Surrogate-model predictions for real and hypothetical materials

Dy₂MgO₅Sr in Immm; ML-HSE06 (remark: 4f levels left out); estimated band gap: 4.52 eV